# Approximate values from a learned model for known or invented materials (not calculations)

At the ML-r²SCAN level, Ba2NCl in R-3m (at 300 K) shows an isotopically pure lattice thermal conductivity of 1.83 W/(m K). According to ML-r²SCAN, Ba8P5F in P1 has an electronic permittivity by r2SCAN of 7.46. At the ML-r²SCAN level, Cu at infinite dilution in Sn in I41/amd shows a heat of solution from its element of 0.75 eV. According to an ML model of the study of adsorption in HSE06+D4 (starting from r2SCAN's structures), MnAl5Pd2Rh4(101) in Cmce has an adsorption energy of H by HSE06+D4 of -0.67 eV. According to ML-r²SCAN, La2NiPd3Sb4 in P-3m1 has an energy of formation of -0.87 eV per atom. According to ML-r²SCAN, Bi2ReO5 in P4/n has a hole mass of 2.24 m_e. According to ML-r2SCAN+rVV10 with HSE06 band edges, an In-on-Li antisite defect in Li2In2Pd2Se3S4 in C2 (remark: further charges may be stable) has a transition level above valence band (+1/0) of 1.23 eV. At the ML-r²SCAN level, TiCd15Co4Rh12S32 in P-1 shows an energy of formation of -0.65 eV per atom.